These calculated values have been blurred a little, so none is exact.

In this work, the migration barrier (along [0 0 1]) for Si diffusing interstitially in rutile germanium dioxide (q=+2) (remark: At the lowest form or the saddle a carrier is only weakly bound, and spreads over much of the supercell) at the approximate HSE level is about 2.4 eV.
The approximate r²SCAN+rVV10 with HSE06 band edges value of the conduction offset (film less substrate) for F-43m AlP(110) on F-43m GaP(110) is -0.54 eV.
Turning to Nb on Zr's site next to interstitial F in monoclinic ZrO2 (P21/c) (remark: Nb_Zr–F_i can rearrange into a lower defect), the approximate PBE0 transition level above valence band (0/-1) amounts to 4.19 eV.
Evaluating the binding energy (positive if they attract) (between neutral defects) for the P–As complex (P_Si–As_Si) in silicon (Si) with approximate HSE gives 0.09 eV.
Going by approximate r²SCAN, the segregation energy (from the interior of Si) for Sn in place of Si at the interface of GaP on Si(001) (1.69×10¹⁴ per cm²) should be about -0.1 eV.
Q: What is the approximate HSE binding energy (positive if they attract) (between neutral defects) for the Li–Ca complex (Li_Ga–Ca_Ga) in gallium nitride (GaN) (remark: the host may rearrange around Ca_Ga–Li_Ga(0))? A: about 1.73 eV.
For reference, the approximate r²SCAN segregation energy (from the interior of GaN) for O_N at the In₀.₂₅Ga₀.₇₅N/GaN(0001) interface (0.95·10¹⁴ at./cm²) is about -0.51 eV.
